Machine-learning estimates, not calculations

[estimated HSE06] monoclinic HfO2, S on O's site next to interstitial Cr: binding energy (positive if they attract) (S_O(0) + Cr_i(-1) → S_O–Cr_i(-1)) = 0.62 eV
[ML-predicted HSE06] sinoite (Si2N2O), Ni on Si's site next to a vacancy of Si: binding energy (positive if they attract) (Fermi level at the valence band's top) = 1.36 eV